Surrogate-model predictions.

Formula, Symmetry, Method, ρ(300 K) [μΩ-cm]
LaCrSbO, P4/nmm, ML-PBEsol, 86
Ti₄BeN₂, Cmcm, ML-r2SCAN, 30